Estimates, from a fitted model

# ML-estimated lattice constant a [Å]; ML-estimated melting point [K]; ML-estimated highest zone-centre phonon frequency [THz]; ML-estimated bulk modulus [gigapascals]
Hf2In0.1Sn0.9C (P63/mmc): 3.30 2514 17 160
Pr1.6Nd0.4O3 (Ia-3): 11.0 2358 16 130
Co3La3B5O15 (P63mc): 7.0 1646 39 130
S3Bi (Pm-3n): 5.96 866 14 30
Tl2BaP4O12 (I-4): 9.3 1002 36 36
CSe (R-3m): 5.35 369 37 7.0
Mn0.56Al0.44Ni3 (Pm-3m): 3.61 1526 9.7 170
Hf0.18Ti0.82Se2 (P-3m1): 3.57 1396 8.9 39
K2.5Rb0.5Sb2Au3 (R-3m): 6.30 915 5.9 23
CsRhF4 (P-62m): 9.1 947 16 42
Zn3Ag2Ge2S8 (I-43d): 6.5 1203 12 57
AgPbNO (P4/nmm): 4.92 918 26 51
B5Mo2 (R-3m): 3.35 2524 27 290
ScCuSi (P-62m): 6.5 1735 11 120
LaAl3Pb2O8 (Pn-3m): 8.7 1688 27 73
La6Ge2S14Pt (P3): 10.8 1593 13 62
GaAgP4O8 (F-43m): 10.8 823 36 42
Ba2RbCr2F11 (I4/mmm): 6.6 1247 18 37
Sc3Cu8Sn4 (P63mc): 7.0 1302 7.8 100
PrNi3B2 (P6/mmm): 5.27 1682 18 160
Ni2Rh3S (Fd-3m): 6.7 1449 10 200
Ba6Ho2W3S18 (R-3m): 9.1 1569 14 45
Li0.3Cu1.7HgGeS4 (I-4): 5.73 1121 13 71
Ga2BeS4 (I-4): 5.33 1484 15 62
CuCo2S3.89Se0.11 (Fd-3m): 9.7 1271 12 120
Cs3B5H2O10 (P41212): 10.6 858 72 29
Ba2C2FKO6 (P63/mmc): 6.4 1326 46 50
Sr2Hf0.83Ti1.17O6 (Pm-3m): 4.30 2544 23 160
Ag2BPd2Se2O2 (I4/mmm): 6.02 1085 33 55
Ge0.882Sn0.098Co0.005Te (R3m): 5.13 816 4.8 35
Pt3V4Al2 (P63/mmc): 5.05 1717 10 200
Nd2W (I4/mmm): 6.04 1394 4.9 55